## Cs3TiBr6 (C2/c)
ML-r2SCAN+U+rVV10 results
remark: without LO-TO splitting
highest-frequency Γ mode without LO–TO splitting: 235 cm^-1

## amorphous germanium-antimony-tellurium-sulfur (11 at.% Ge, 29 at.% Sb, 19 at.% Te and 41 at.% S)
ML-r2SCAN+D3 results
remark: a learned potential made the glass
predicted band gap (tail states excluded): 1.55 eV

## Ca3AlN3 (P2_1/c, #14)
ML-DFT (r2SCAN) results
bulk modulus B0: 102 GPa

## ScMoO3 (Pnma, #62), neutral O-site vacancy, O-rich
ML-r2SCAN+U results
formation energy: 5.54 eV